These calculated values have been blurred a little, so none is exact.

In the approximate HSE06 with spin–orbit coupling description of the In<sub>0.0625</sub>Al<sub>0.0625</sub>Ga<sub>0.875</sub>P/GaP heterojunction on GaP(001), the valence band lineup (In<sub>0.0625</sub>Al<sub>0.0625</sub>Ga<sub>0.875</sub>P measured from GaP) is about -0.1 eV.
The approximate HSE06 with spin–orbit coupling functional places the valence band lineup (Al<sub>0.5625</sub>Ga<sub>0.4375</sub>As measured from AlAs<sub>0.375</sub>P<sub>0.625</sub>) for the Ga<sub>0.4375</sub>Al<sub>0.5625</sub>As/AlP<sub>0.625</sub>As<sub>0.375</sub> heterojunction on GaAs(001) at about 0.36 eV.
The entry for the GaSb<sub>0.375</sub>As<sub>0.625</sub>/Al<sub>0.4375</sub>In<sub>0.5625</sub>As heterojunction on InP(001) records the approximate HSE06 with spin–orbit coupling valence band lineup (GaAs<sub>0.625</sub>Sb<sub>0.375</sub> measured from In<sub>0.5625</sub>Al<sub>0.4375</sub>As) as about 0.8 eV.
Q: What is the approximate HSE06 with spin–orbit coupling valence band lineup (Ge<sub>0.9375</sub>Sn<sub>0.0625</sub> measured from Zn<sub>0.4375</sub>Mg<sub>0.5625</sub>S) for Ge0.9375Sn0.0625/Zn0.4375Mg0.5625S on GaAs(110)? A: 2.95 eV.
For the valence band lineup (InP measured from In<sub>0.5</sub>Al<sub>0.125</sub>Ga<sub>0.375</sub>As) of the InP/In<sub>0.5</sub>Al<sub>0.125</sub>Ga<sub>0.375</sub>As heterojunction on InP(110), approximate HSE06 with spin–orbit coupling yields about -0.53 eV.
The approximate HSE06 with spin–orbit coupling data give the valence band lineup (InAs measured from Hg<sub>0.4375</sub>Cd<sub>0.0625</sub>Mg<sub>0.5</sub>S<sub>0.4375</sub>Te<sub>0.5625</sub>) for the InAs/Hg<sub>0.4375</sub>Cd<sub>0.0625</sub>Mg<sub>0.5</sub>S<sub>0.4375</sub>Te<sub>0.5625</sub> heterojunction on InAs(110) as about 0.32 eV.
Within approximate HSE06 with spin–orbit coupling, the valence band lineup (Ge measured from In<sub>0.3125</sub>Ga<sub>0.6875</sub>P) for the Ge/Ga<sub>0.6875</sub>In<sub>0.3125</sub>P heterojunction on Ge(110) comes to about 0.91 eV.
The entry for the NaNb<sub>0.25</sub>Ta<sub>0.75</sub>O<sub>3</sub>/Pb<sub>0.5</sub>Ba<sub>0.5</sub>TiO<sub>3</sub> heterojunction on Ba<sub>0.5</sub>Pb<sub>0.5</sub>TiO<sub>3</sub>(001) records the approximate dielectric-dependent hybrid with spin–orbit coupling valence band lineup (NaTa<sub>0.75</sub>Nb<sub>0.25</sub>O<sub>3</sub> measured from Ba<sub>0.5</sub>Pb<sub>0.5</sub>TiO<sub>3</sub>) as about -1.08 eV.
When CdSe/CdS on InP(001) is treated with approximate HSE06 with spin–orbit coupling, the valence band lineup (CdSe measured from CdS) is about 0.48 eV.
The approximate HSE06 with spin–orbit coupling number for the valence band lineup (InAs measured from In<sub>0.25</sub>Al<sub>0.25</sub>Ga<sub>0.5</sub>Sb) of InAs/In0.25Al0.25Ga0.5Sb on Al0.625Ga0.375Sb(001) is about -0.39 eV.
The approximate dielectric-dependent hybrid with spin–orbit coupling prediction for the valence band lineup (Y<sub>0.5</sub>Bi<sub>0.5</sub>LuO<sub>3</sub> measured from SrZrO<sub>3</sub>) of the Bi<sub>0.5</sub>Y<sub>0.5</sub>LuO<sub>3</sub>/SrZrO<sub>3</sub> heterojunction on Y<sub>0.5</sub>Bi<sub>0.5</sub>LuO<sub>3</sub>(001) is 1.38 eV.
Here the valence band lineup (GaAs<sub>0.4375</sub>Sb<sub>0.5625</sub> measured from In<sub>0.0625</sub>Ga<sub>0.9375</sub>As<sub>0.6875</sub>Sb<sub>0.3125</sub>) for the GaSb<sub>0.5625</sub>As<sub>0.4375</sub>/In<sub>0.0625</sub>Ga<sub>0.9375</sub>As<sub>0.6875</sub>Sb<sub>0.3125</sub> heterojunction on InP(110) is given by approximate HSE06 with spin–orbit coupling as -0.03 eV.
Approximate HSE06 with spin–orbit coupling | the Ge<sub>0.5</sub>Si<sub>0.5</sub>/Sn<sub>0.0625</sub>Si<sub>0.9375</sub> heterojunction on Si<sub>0.5625</sub>Ge<sub>0.4375</sub>(001) | valence band lineup (Si<sub>0.5</sub>Ge<sub>0.5</sub> measured from Si<sub>0.9375</sub>Sn<sub>0.0625</sub>) | about -0.01 eV
The short answer is that the approximate HSE06 with spin–orbit coupling valence band lineup (Al<sub>0.625</sub>Ga<sub>0.375</sub>Sb measured from InAs<sub>0.6875</sub>P<sub>0.3125</sub>) for the Ga<sub>0.375</sub>Al<sub>0.625</sub>Sb/InP<sub>0.3125</sub>As<sub>0.6875</sub> heterojunction on GaSb(001) is 0.4 eV.
The predicted valence band lineup (Si<sub>0.59375</sub>Ge<sub>0.40625</sub> measured from Si) for the Ge<sub>0.40625</sub>Si<sub>0.59375</sub>/Si heterojunction on Si<sub>0.75</sub>Ge<sub>0.25</sub>(001), using approximate HSE06 with spin–orbit coupling, is about 0.4 eV.
The approximate HSE06 with spin–orbit coupling value of the valence band lineup (ZnS<sub>0.25</sub>Se<sub>0.0625</sub>Te<sub>0.6875</sub> measured from Hg<sub>0.6875</sub>Cd<sub>0.3125</sub>S) for the ZnS<sub>0.25</sub>Se<sub>0.0625</sub>Te<sub>0.6875</sub>/Cd<sub>0.3125</sub>Hg<sub>0.6875</sub>S heterojunction on InP(110) is about 0.4 eV.
For the β-Al<sub>0.25</sub>In<sub>0.25</sub>Ga<sub>1.5</sub>O<sub>3</sub>/β-Ga<sub>0.75</sub>Al<sub>1.25</sub>O<sub>3</sub> heterojunction on β-Al<sub>0.25</sub>Ga<sub>1.75</sub>O<sub>3</sub>(001) (remark: this method failed a lab check: barrier for holes), the approximate dielectric-dependent hybrid with spin–orbit coupling valence band lineup (β-Al<sub>0.25</sub>In<sub>0.25</sub>Ga<sub>1.5</sub>O<sub>3</sub> measured from β-Al<sub>1.25</sub>Ga<sub>0.75</sub>O<sub>3</sub>) is 0.37 eV.
